Output of a DFT surrogate (not simulated directly)

Compound, System, Theory, Heat of solution ΔH_sol from the pure element [eV]
fcc rhodium, silver dissolved at low concentration, ML-DFT (r2SCAN), 1.1